Surrogate-model predictions

formula, theory, remark, work of separation [J/m²]
MoP (10-10)/MgTe2 (100), surrogate r²SCAN+rVV10, this method failed a lab check: work of separation, 0.83
C2/m TaTe2(20-1) on R-3m CaUO4(01-12), surrogate r²SCAN+rVV10, this method failed a lab check: work of separation, 0.38
Fm-3m HoS(100) on Pnma Bi2S3(100), surrogate r²SCAN+rVV10, this method failed a lab check: work of separation, 1.12
YB4 (001)/Y2Ge2O7 (001), surrogate r²SCAN+rVV10, this method failed a lab check: work of separation, 2.53
Pm-3m VTc(100) on Pm-3m PrCd(100), surrogate r²SCAN+rVV10, -, 3.51
Pm-3m TiIr3(100) on P4/nmm SrHBr(001), surrogate r²SCAN+rVV10, this method failed a lab check: work of separation, 0.53
HoAs (100)/TiCoSb (110), surrogate r²SCAN+rVV10, this method failed a lab check: work of separation, 1.64
Ta2GaC (0001)/YB2 (10-11), surrogate r²SCAN+rVV10, -, 3.47
CuAl2 (110)/Pt (100), surrogate r²SCAN+rVV10, -, 5.19
P42/mnm IrO2(101) on P212121 BeO2H2(001), surrogate r²SCAN+rVV10, this method failed a lab check: work of separation, 1.64
CaAg (010)/Pt2Si (101), surrogate r²SCAN+rVV10, -, 2.31
BaCl2 (100)/Tl2PtCl6 (110), surrogate r²SCAN+rVV10, -, 0.31
PtIn2 (111)/Cr5B3 (001), surrogate r²SCAN+rVV10, -, 3.07
P-3m1 PtTe2(0001) on P6/mmm YCu5(10-10), surrogate r²SCAN+rVV10, -, 1.7
Fd-3m YPt2(110) on P4/mmm PdHg(101), surrogate r²SCAN+rVV10, -, 2.38
NaRhO2 (0001)/K3Sb (10-10), surrogate r²SCAN+rVV10, -, 1